Machine-learning estimates, not calculations

[surrogate r2SCAN] HfO2, Pd_int, q = +3, monoclinic: migration enthalpy = 3.55 eV
[ML-predicted DFT-HSE06] β-gallium(III) oxide (C2/m), Sc at the Ga position paired with interstitial vanadium: binding energy (positive if they attract) (Sc_Ga(0) + vanadium_i(+2) → Sc_Ga–vanadium_i(+2)) = 0.06 eV